Machine-learning estimates (not first-principles results).

Calculations on a-YHfAlOxNy (Y:Hf:Al = 42:35:23, O:N = 71:29) with ML-r2SCAN+rVV10 (remark: a learned potential made the glass) yield a formation energy per atom of -3.05 eV/atom.

Calculations on the Nb5Si3/SiGe (110) interface with ML-r2SCAN with HSE06 band edges (remark: this method failed a lab check) yield an electron barrier height of 0.58 eV.